Compound & Space group & Functional & Enthalpy of formation [eV per atom] \\
\hline
monoclinic Sr₁₀In₁₈Cu₃Ni₄Pt₃ & C2, no. 5 & ML-r²SCAN & -0.50 \\
rhombohedral Dy₁₈Tl₃Te₈S₄ & R3m, no. 160 & ML-r²SCAN+rVV10 & -1.43 \\